At the ML-r²SCAN+rVV10 level, AgScSe2(10-12) [P-3m1]/AlGaAs2(100) [P-4m2] [zincblende (110)], fit 3 (remark: this method failed a lab check) shows a work of separation of 0.98 J/m².
According to ML-r2SCAN, Cu2RhO5 (space group No. 52) has a formation energy of -0.64 eV/atom.